Rough figures, taken from calculations and perturbed at random

## m-hafnia, complex formed by an Y atom occupying a Hf lattice site and a Ba atom occupying a Hf lattice site
approximate HSE06 results
E_bind (> 0 is attractive) for (Ba_Hf–Y_Hf)′′′ formed from Ba_Hf′′ + Y_Hf′: -0.36 eV

## zircon-type ZrSiO₄, complex formed by a La atom occupying a Zr lattice site and a La atom occupying a Zr lattice site
approximate HSE06 results
(0/−1) level relative to the valence band maximum: 0.13 eV

## bixbyite indium(III) oxide, complex formed by a Zn atom occupying an In lattice site and a Mg atom occupying an In lattice site
approximate HSE06 results
remark: the host may rearrange around Mg_In–Zn_In(+1)
(+1/0) level relative to the valence band maximum: 0.29 eV

## 4H-silicon carbide, complex formed by a Si antisite on the C site and an Al atom occupying a Si lattice site
approximate HSE06 results
E_bind (> 0 is attractive) for (Al_Si–Si_C)• formed from Al_Si× + Si_C•: 1.02 eV

## monoclinic ZrO2 [P21/c], Al on Zr's site next to Mg on Zr's site
approximate HSE06 results
remark: the host may rearrange around Al_Zr–Mg_Zr(0)
E_bind (> 0 is attractive) for neutral pair from neutral constituents: 1.09 eV

## gallium(III) phosphide (GaP), complex formed by a P-site vacancy and a Cd atom occupying a Ga lattice site
approximate HSE06 results
remark: v_P can rearrange into a lower defect
E_bind (> 0 is attractive) for E_F at the VBM: 1.7 eV

## zinc-blende GaAs [F-43m], B on Ga's site next to In on Ga's site
approximate HSE06 results
E_bind (> 0 is attractive) for E_F at the VBM: 0.2 eV

## cubic yttria [Ia3̄, no. 206], complex formed by an O-site vacancy and a N atom occupying an O lattice site
approximate HSE06 results
remark: N_O–v_O(+5) may not be converged
(+5/+4) level relative to the valence band maximum: 0.69 eV

## alpha-quartz SiO2 [P3221], F on O's site next to P on Si's site
approximate HSE06 results
E_bind (> 0 is attractive) for (F_O–P_Si)× formed from F_O′ + P_Si•: 3.17 eV

## ordered In₀.₅Ga₀.₅As [P4̄m2, no. 115], Moᵢ migration, ordered zinc-blende, q = +2, unpaired electrons: 2
approximate r2SCAN results
remark: The search reached its limit of time before it had tried every likely hop, so a lower path is likelier than usual; If the spin changes on the way, to 4 unpaired electrons, the barrier in r2SCAN could be as low as 0.62 eV; If the spin changes on the way, to 4 unpaired electrons, the barrier in HSE06 could be as low as 0.62 eV
migration barrier in the (0 0 1) plane: 0.5 eV

## silicon (Si), complex formed by Mn in an interstitial position and Ga on a lattice site
approximate HSE06 results
E_bind (> 0 is attractive) for neutral pair from neutral constituents: 1.69 eV

## zinc-blende ZnS [F-43m], vacancy of Zn next to a vacancy of Zn
approximate HSE06 results
remark: v_Zn–v_Zn(0) can rearrange into a lower defect; v_Zn–v_Zn can rearrange into a lower defect
E_bind (> 0 is attractive) for (V_Zn–V_Zn)× formed from V_Zn× + V_Zn×: 1.22 eV

## fluorite calcium fluoride, complex formed by a F self-interstitial and a Ca-site vacancy
approximate HSE06 results
(−1/−2) level relative to the valence band maximum: 3.17 eV

## anatase titania [I4₁/amd, no. 141], complex formed by H in an interstitial position and a N atom occupying an O lattice site
approximate HSE06 results
remark: the host may rearrange around N_O–H_i(+8); N_O–H_i(+8) may not be converged; the host may rearrange around N_O(+7); N_O(+7) may not be converged
E_bind (> 0 is attractive) for Fermi level at the host's own trapped hole's level: -0.46 eV

## Si2N2O [Cmc21], N on O's site next to N on O's site
approximate HSE06 results
(0/−2) level relative to the valence band maximum: 3.14 eV

## diamond (carbon), complex formed by S on a lattice site and As on a lattice site
approximate HSE06 results
remark: As_C–S_C(+1) has rearranged away from the named sites; the host may rearrange around As_C–S_C(+1)
(+2/+1) level relative to the valence band maximum: 1.22 eV

## GaSb [F-43m], Co migration by the interstitial mechanism, zinc-blende, charge +1, unpaired electrons: 2
approximate r2SCAN results
remark: The search reached its limit of time before it had tried every likely hop, so a lower path is likelier than usual
migration energy (E_m) for three-dimensional transport: 0.64 eV

## zirconium mononitride (ZrN) [Fm3̄m, no. 225], diffusion of Zr-site W via Zr vacancies, rock-salt
approximate r2SCAN results
remark: The lowest form has the vacancy as far from the guest as the definition allows, so they may repel, and be kept together only by the definition
migration energy (E_m) for three-dimensional transport: 3.83 eV

## rutile GeO2 [P42/mnm], vacancy of Ge next to interstitial H
approximate HSE06 results
remark: the host may rearrange around v_Ge–H_i(0); v_Ge–H_i can rearrange into a lower defect; the host may rearrange around v_Ge(-1); v_Ge can rearrange into a lower defect
E_bind (> 0 is attractive) for (V_Ge–Hᵢ)× formed from V_Ge′ + Hᵢ•: 2.78 eV

## yttrium trifluoride (YF₃) [Pnma, no. 62], Pᵢ migration, orthorhombic, q = -1
approximate r2SCAN results
migration energy (E_m) parallel to [0 1 0]: 1.23 eV

## alpha-Al2O3 [R-3c], N on O's site next to interstitial Cu
approximate HSE06 results
remark: the host may rearrange around N_O–Cu_i(-2); the host may rearrange around Cu_i(-1)
E_bind (> 0 is attractive) for E_F at the CBM: 0.18 eV

## Cu2O [Pn-3m], In migration by the interstitial mechanism, cuprite, charge +1
approximate r2SCAN results
migration energy (E_m) for three-dimensional transport: 0.44 eV

## HfZrO4 [Pc], As migration by the interstitial mechanism, ordered ferroelectric, charge +5
approximate r2SCAN results
migration energy (E_m) parallel to [1 0 0]: 2.87 eV

## β-Ga2O3 [C2/m], Ca on Ga's site next to In on Ga's site
approximate HSE06 results
(0/−1) level's depth below the conduction band minimum: 3.7 eV